# Estimates from a network trained on simulations for real and hypothetical materials (not calculations)

ML-r2SCAN meta-GGA predicts that WFe<sub>3</sub>Ni<sub>12</sub> (P4/mmm) has a bulk modulus B of 223 GPa.